| Crystal | Symmetry | System | Theory | Remark | Transition level ε(0/1−) measured from the VBM [eV] |
|---|---|---|---|---|---|
| CdGeN2 | I-42d | C on N's site | ML-HSE06 | further charges may be stable | 1.39 |
| Rb2Li14Pb3O14 | Immm | Al on Pb's site | ML-r²SCAN with HSE06 band edges | further charges may be stable | 1.55 |
| Rb2Se2 | P-62m | P-for-Se substitution | ML-r²SCAN+rVV10 with HSE06 band edges | further charges may be stable | 1.59 |
| Mg8B5N10I | Imma | Si-for-B substitution | ML-r²SCAN with HSE06 band edges | further charges may be stable | 3.03 |
| Sn2GeRuS4 | P-1 | Ge on Ru's site | ML-HSE06 | further charges may be stable | 1.09 |
| SrAgTeF | P4/nmm | Ag vacancy | ML-HSE06 | further charges may be stable | 0.03 |
| Hf2ZrTi2Se5O15 | Cmm2 | Ti vacancy defect | ML-HSE06 | further charges may be stable | 0.68 |
| rubidium azide | I4/mcm | O-for-N substitution | ML-HSE06 | further charges may be stable | 3.27 |
| PdTeO4 | C2/c | O interstitial | ML-HSE06 | further charges may be stable | 1.50 |
| NbSbO4 | Pna21 | H at an interstitial site | ML-HSE06 | further charges may be stable | 3.32 |
| magnesium germanide | Fm-3m | Cr-for-Mg substitution | ML-DD-RSH-CAM | further charges may be stable | 0.30 |
| GaSe2 | P1 | N on Se's site | ML-r²SCAN+rVV10 with HSE06 band edges | further charges may be stable | 0.51 |